Li8Mg3Zn3S10 (space group Pmm2), temperature: 300
functional: ML-r2SCAN
average LTC at 300 K excluding isotope scattering, from r2SCAN Boltzmann transport calculations: 6.2 W m-1 K-1

Sr3(PO4)2 (space group C2/m, no. 12), calculated at 300 K
functional: ML-r2SCAN
phonon thermal conductivity of the isotopically pure crystal: 1.71 W m-1 K-1

BaSrO2 (space group Cc, no. 9), temperature: 300
functional: ML-r2SCAN
average LTC at 300 K excluding isotope scattering, from r2SCAN Boltzmann transport calculations: 2.72 W m-1 K-1

Ca2SnC6O6N6 (space group R-3, no. 148), calculated at 300 K
functional: ML-r2SCAN
phonon thermal conductivity of the isotopically pure crystal: 1.17 W m-1 K-1

CaAl9Bi2Sb7Se (space group R3m, no. 160), temperature: 300
functional: ML-r2SCAN
average LTC at 300 K excluding isotope scattering, from r2SCAN Boltzmann transport calculations: 13.3 W m-1 K-1

Sr2BeHfS5 (space group Cmc2_1, no. 36)
functional: ML-r2SCAN
average LTC at 300 K excluding isotope scattering, from r2SCAN Boltzmann transport calculations: 2.01 W m-1 K-1

FrKZn2H3F3 (space group P4_2, no. 77), calculated at 300 K
functional: ML-r2SCAN+U
phonon thermal conductivity of the isotopically pure crystal: 1.09 W m-1 K-1

LiCu2SbS4 (space group I-42m), at 300 K
functional: ML-r2SCAN
phonon thermal conductivity of the isotopically pure crystal: 5.0 W m-1 K-1